Neural-network predictions for known or invented materials (not simulated directly):

tetragonal Ir₅ZnGa₂B₂ in P4/mbm, neutral Ir vacancy, Ir-rich / ML-r²SCAN / formation energy E_f: 0.90 eV
orthorhombic BeTi₂O₅ in Cmcm, neutral Be vacancy, Be-rich / ML-r²SCAN / formation energy E_f: 7.65 eV
tetragonal Ag₂CdGeSe₄ in I4̄2m, neutral Se vacancy, Se-rich / ML-r²SCAN / formation energy E_f: 1.76 eV
monoclinic Li₂TlAu₃I₁₂ in C2/c, neutral I vacancy, I-rich / ML-r2SCAN+rVV10 / formation energy E_f: 0.94 eV
Cu14Ni3O13 in R-3c, neutral O vacancy, O-rich / ML-r²SCAN / formation energy E_f: 2.51 eV
triclinic C₁₁H₉Cl₂N₃O in P1̄, neutral C vacancy, C-rich / ML-r²SCAN / formation energy E_f: 0.34 eV
TeS4O14 in P21/c, neutral O vacancy, O-rich / ML-r2SCAN+rVV10 / formation energy E_f: 1.67 eV
cubic MoBe in Pm3̄m, neutral Mo vacancy, Mo-rich / ML-r²SCAN / formation energy E_f: 1.36 eV
tetragonal CdCu₄P₂ in P4₂/mnm, neutral Cd vacancy, Cd-rich / ML-r²SCAN / formation energy E_f: 0.42 eV
hexagonal Zr₄N₂BiGa in P6̄m2, neutral Ga vacancy, Ga-rich / ML-r²SCAN / formation energy E_f: 2.16 eV
trigonal BiC₅N₂O₆F₈ in P3̄, neutral F vacancy, F-rich / ML-r2SCAN+rVV10 / formation energy E_f: 3.10 eV
cubic Y₂RhGa in Fm3̄m, neutral Y vacancy, Y-rich / ML-r²SCAN / formation energy E_f: 1.64 eV
LiBS2 in I-42d, neutral Li vacancy, Li-rich / ML-r²SCAN / formation energy E_f: 3.31 eV
monoclinic BiCuRuO₅ in C2/c, neutral O vacancy, O-rich / ML-r²SCAN / formation energy E_f: 1.92 eV
orthorhombic Co₃C in Pnma, neutral Co vacancy, Co-rich / ML-r²SCAN / formation energy E_f: 0.99 eV
monoclinic Mg₄V₁₅ReN₂₀ in P2/m, neutral N vacancy, N-rich / ML-r²SCAN / formation energy E_f: 0.52 eV